Machine-learning estimates for known or invented materials (not calculations).

crystal; functional; ρ [g/cm3]
a-Ge23Si4Te73; an ML model of a learned potential; 5.20
amorphous La69As31 oxynitride with 11% N; an ML model of a learned potential; 5.59
a-Ge24Si13Se38Te25; an ML model of a learned potential; 4.27
amorphous 79.6SiO2-6.1La2O3-4.4Y2O3-9.9TiO2 (mol%); an ML model of a learned potential; 2.95
amorphous 91.9SiO2-8.1Sc2O3 (mol%); an ML model of a learned potential; 2.33
a-As26Sb9Se65; an ML model of a learned potential; 4.47
amorphous 65SiO2-35TiO2 (mol%); an ML model of a learned potential; 2.63
a-Si0.64Al0.36O1.463N0.238; an ML model of a learned potential; 2.53
a-Ge26Se74; an ML model of a learned potential; 3.88
amorphous Sb50Ti40Y10 oxide; an ML model of a learned potential; 4.55
a-As12S88; an ML model of a learned potential; 2.25
a-Si16Ga6Se64Te14; an ML model of a learned potential; 3.97